Surrogate-model predictions

## CuAu-I ordered In0.5Ga0.5As, C-Li pair (C_As–Li_i), chemically ordered alloy
ML-estimated HSE06 results
E_bind (neutral pair from neutral constituents, energy cost of separating the pair): 0.96 eV

## alpha-gallium nitride, Be-La pair (Be_Ga–La_Ga)
surrogate HSE06 results
remark: shallow levels aren't counted
transition level ε(+/0) measured from the VBM: 0.37 eV